Machine-learning estimates, not calculations

1. P63/mmc Ti2AlC(0001) on R-3 Mo3Te4(10-11): ML-r2SCAN+rVV10 work of interfacial separation 2.64 J m-2
2. tetragonal AlGaAs2 (112) [zincblende (110)]/cubic TiCoSb (110) interface: ML-r2SCAN+rVV10 work of interfacial separation 2.39 J m-2
3. cubic TiRu (111)/orthorhombic TiSi (001) interface: ML-r2SCAN+rVV10 work of interfacial separation 3.8 J m-2
4. α2-Ti3Al (0001)/tetragonal TiAl (001) interface: ML-r2SCAN+rVV10 work of interfacial separation 4.38 J m-2
5. Immm CsS(010) on Fd-3m Si(111): ML-r2SCAN+rVV10 work of interfacial separation 0.87 J m-2
6. tetragonal Sn (100)/zircon-type HfSiO4 (100) interface: ML-r2SCAN+rVV10 (remark: this method failed a lab check: work of separation) work of interfacial separation 0.64 J m-2
7. tetragonal BaSrTi2O6 (100) [perovskite (110)]/trigonal Si3N4 (10-10) interface: ML-r2SCAN+rVV10 work of interfacial separation 2.37 J m-2
8. P6/mmm NbB2(10-11) on P213 CoSi(111): ML-r2SCAN+rVV10 work of interfacial separation 3.62 J m-2
9. Ag(111) on NiSi(111) (MnP structure): ML-r2SCAN+rVV10 (remark: this method has passed no lab check, and failed one on pairs that react) work of separation (WoS) 2.16 J m-2
10. cubic LiZn (110)/B2 HoRh (110) interface: ML-r2SCAN+rVV10 work of interfacial separation 2.22 J m-2
11. F-43m BeS(100) on Fm-3m PbSe(100): ML-r2SCAN+rVV10 work of interfacial separation 0.64 J m-2
12. P6222 NbGe2(0001) on Pnnm RuP2(010): ML-r2SCAN+rVV10 (remark: this method failed a lab check: work of separation) work of interfacial separation 2.49 J m-2